## Ibam SiS2(010) on Pnma YCuS2(100)
ML-r2SCAN+rVV10 with HSE06 band edges results
ΔEv (SiS2 relative to YCuS2): -1.1 eV

## CrTiSbS6 (space group No. 102)
ML-r2SCAN+U results
bulk modulus B0: 68 GPa

## Nb7WSi16 (space group F222), (103) surface
ML-DFT (r2SCAN) results
electron work function: 4.4 eV

## FeIrSn2 (space group P-3m1)
ML-DFT (r2SCAN) results
E_form: -0.1 eV atom⁻¹

## SrGe on GaAs(110)
ML-r2SCAN with HSE06 band edges results
remark: this method failed a lab check
Schottky barrier to the conduction band: 0.5 eV

## ScHfGe2 (space group R-3m), (10-14) surface
ML-DFT (r2SCAN) results
Cl adsorption energy (r2SCAN): -1.7 eV

## double-layer TeO2
ML-r2SCAN+rVV10 results
remark: this method failed a lab check
reversible work of separation per unit interface area: 0.45 J/m^2

## Ba3SbP (space group No. 14), vacant barium site
ML-r2SCAN+rVV10 with HSE06 band edges results
remark: further charges may be stable
(0/-1) level relative to the valence band maximum: 0.3 eV

## Ba5Mn5O13 (space group No. 224), (211)-oriented surface
an ML model of the study of adsorption in HSE06+D4 (starting from r2SCAN's structures) results
ΔE_ads(CH3) at the HSE06-D4 level: -0.1 eV

## Ca2GaSi2 (space group No. 12), (20-1)-oriented surface
ML-RPBE results
electron work function: 2.6 eV

## Sc6Au2ON (space group No. 225)
ML-DFT (r2SCAN) results
bulk modulus B0: 129 GPa

## Ba3Ge4 (space group No. 71)
ML-r2SCAN, quasi-harmonic to first order results
mean linear thermal expansion coefficient at 300 K from r2SCAN: 17 10⁻⁶/K